Neural-network predictions for materials that may not exist (not simulated directly):

[ML-HSE06 + spin-orbit coupling] In0.75Al0.25As0.375Sb0.625–Al0.6875Ga0.3125As0.25Sb0.75 heterointerface, pseudomorphic on InAs(001) (remark: this method failed a lab check): hole barrier from the first layer into the second = 0.23 eV